Estimates, from a fitted model

For each compound: ML-estimated heat of formation [eV per atom]; ML-estimated bulk modulus K [GPa]; ML-estimated melting point [kelvins]
EuYSeO2 | -3.2 100 2044
CoGe2 | -0.14 140 1150
Li4CuS3 | -1.2 47 1227
Cr3Se2 | -0.46 79 1434
Ba0.05Sn3.95P2.65 | -0.16 49 837
MgBi3PS8 | -0.53 39 1049
ZnGeO3 | -1.9 200 1595
Ag8SiSe6 | -0.23 48 1076
K2LaF5 | -3.7 42 1211
Ag3AsO3 | -0.73 46 834
Ni3Se | -0.20 140 1188
Bi0.93Cd0.07 | 0.02 38 483
Yb3Y5O12 (P1) | -3.9 150 2602
Ga2CuI8 | -0.53 12 547
CdMg13 | -0.01 36 807
CrCo5O8 | -1.5 140 1503